Calculated results with some random noise added

With approximate HSE06, we obtain for La on Hf's site in monoclinic HfO2 (space group P21/c) (remark: the host may rearrange around La_Hf(+1)) a (1+/0) level relative to the valence band maximum of 0.23 eV.

Calculations on diffusion of O-site N via O vacancies in α-quartz SiO2 (charge state +1) with approximate r2SCAN (remark: r2SCAN's barrier changed by -0.33 eV from the smaller supercell to the larger, so it may not be converged in the cell's size; In r2SCAN a form with the empty site further from the guest, or the host further rearranged, lies up to 1.1 eV below the lowest compact form; The r2SCAN search in 72 sites also met a path whose top is at only about 3.4 eV) yield a migration barrier in all three dimensions of 4.06 eV.

With approximate r2SCAN, we obtain for diffusion of Si-site Sn via Si vacancies in 3C-SiC (charge state +1, unpaired electrons: 1) a migration barrier in all three dimensions of 7.45 eV.

With approximate HSE06, we obtain for the P_{N}-Al_{Ga} complex in alpha-GaN a complex binding energy for Fermi energy at mid-gap (positive if bound) of -0.32 eV.